crystal	symmetry	case	theory	remark	result
interface of PbTiO3 with K0.5Ag0.5Ta0.5Sb0.5O3 (substrate: K0.5Ag0.5TaO3(001))	-	-	an ML model of a dielectric-dependent hybrid+SOC	this method failed a lab check	E_v(PbTiO3) - E_v(K0.5Ag0.5Ta0.5Sb0.5O3) 1.23 eV
AgLuRaS3	C2/m	Ag antisite on the Ra site, Δμ at the growth limit of lowest defect ΔH_f	ML-r2SCAN with HSE06 band edges	further charges may be stable	E_form (E_F at midgap) 0.11 eV
C2/m Nb6C5(110) on Pmn21 Cu3AsS4(110)	-	-	ML-r2SCAN+rVV10 with HSE06 band edges	this method failed a lab check	electron injection barrier 0.47 eV
Cs2Sr3TiZnSe10	P21/m	-	ML-DFT (r2SCAN)	-	optical permittivity ε_opt 5.27
MgNi3O4	Cmcm	(110) surface	ML-DFT (r2SCAN)	-	VBM depth below vacuum 4.64 eV
Hf0.76Ga0.24OxNy glass (N/(N+O) = 0.5)	-	-	ML-r2SCAN with HSE06's shift	a learned potential made the glass; this method failed a lab check	estimated Tauc-plot optical bandgap 3.25 eV
SrAg2GeTe2S2	C2/c	-	ML-hybrid DFT (HSE06)	-	optical permittivity ε_opt 7.35
interface of AlP with Sn0.0625Ge0.9375 (substrate: GaAs0.9375Sb0.0625(001))	-	-	ML-HSE06+SOC	this method failed a lab check	E_v(AlP) - E_v(Ge0.9375Sn0.0625) -1.60 eV
Al7NiY2	I41md	-	ML-DFT (LDA)	-	bulk modulus K 93 GPa
HfAl2Sn	R-3m	-	ML-DFT (r2SCAN)	-	estimated VBM–CBM gap 0.00 eV
Pm-3m TlBr(100) on R3m BaTiO3(11-20)	-	-	ML-r2SCAN+rVV10	this method failed a lab check	W_sep 0.44 J/m2
AlAs2Ga2MgPd6	P4/mmm	-	ML-DFT (r2SCAN)	-	bare plasma frequency ω_pl 5.40 eV
SrMgIn2	I41/amd	-	ML-r2SCAN+rVV10	-	bulk modulus K 39.0 GPa
cubic BaSnO3(100)/triclinic HfZrO4(110) [baddeleyite (110)] interface	-	-	ML-r2SCAN+rVV10	this method failed a lab check	W_sep 2.26 J/m2
Ag5Ga6Mg2Sc(110)	Cm	-	ML-DFT (r2SCAN)	-	surface energy per unit area 0.86 J/m2
β-Al1.5In0.5O3/β-Al0.75Ga1.25O3 on β-Al1.25Ga0.75O3(−201)	-	-	an ML model of a dielectric-dependent hybrid+SOC	this method failed a lab check	E_v(β-Al1.5In0.5O3) - E_v(β-Al0.75Ga1.25O3) 0.16 eV
amorphous Si70B15Al15 oxide	-	-	ML-r2SCAN+rVV10	a learned potential made the glass	formation energy per atom -2.92 eV atom⁻¹
C	P63/mmc	dilute Ba solute	ML-r2SCAN+rVV10	-	impurity solution energy relative to its pure element 7.61 eV
Ge	Fd-3m	substitutional Fe dopant	an ML model of the study of a defect (r2SCAN, against HSE06's band edges)	further charges may be stable	defect formation energy E_f (E_F at midgap, most favorable chemical potentials) 2.03 eV
Na6O6W(3-1-21)	R-3	-	an ML model of the study of adsorption in HSE06 (starting from r2SCAN's structures)	-	ΔE_ads(NH3) at the HSE06 level -0.91 eV
Ba3CaGe2O8	P21	-	ML-hybrid DFT (HSE06)	-	static ε_r 16.9
W	Im-3m	dilute Sb solute	ML-DFT (r2SCAN)	-	impurity solution energy relative to its pure element 2.21 eV
Al3Cr4Nb	P21/m	-	ML-DFT (r2SCAN)	-	bare plasma frequency ω_pl 1.83 eV
BGaO4Pb	Pnma	-	ML-hybrid DFT (HSE06)	-	optical permittivity ε_opt 3.88
SiSnTa6	Pm-3	-	ML-DFT (r2SCAN)	-	estimated VBM–CBM gap 0.00 eV
As23Ge77 glass	-	-	ML-r2SCAN+D3	a learned potential made the glass	formation energy per atom -0.08 eV atom⁻¹
Si0.54Hf0.46OxNy glass (N/(N+O) = 0.23)	-	-	ML-r2SCAN+rVV10	a learned potential made the glass	material density 5.81 g/cc
AgCd3In3K2Te9	Pm	-	ML-HSE06+D3	-	estimated VBM–CBM gap 1.10 eV
As20Te41Zr39 glass	-	-	ML-r2SCAN+rVV10	a learned potential made the glass	formation energy per atom -0.67 eV atom⁻¹
Ir5WZn4	P4/mmm	-	ML-DFT (r2SCAN)	-	bare plasma frequency ω_pl 6.26 eV
Cu2GeS4Zn	I-4	substitutional Li on the Zn site	ML-DD-RSH-CAM	further charges may be stable	ε(+/0) − E_v 0.19 eV
Ga11Se59Si30 glass	-	-	ML-r2SCAN+rVV10	a learned potential made the glass	elastic modulus (E) 22.3 GPa